Formula; Symmetry; System; Method; Solution energy relative to the elemental solute [eV]
indium metal; No. 139; Ge in dilute solid solution; ML-r²SCAN; 0.75
fcc elemental gallium; -; Mg in dilute solid solution; ML-r²SCAN; -0.09